Estimated by a model fitted to DFT

Calculations on a hafnium divacancy (VHf–VHf) in monoclinic hafnia in P2₁/c, no. 14 with surrogate DFT-HSE06 (remark: shallow levels aren't counted) yield a transition level above valence band (-3/-4) of 2.26 eV.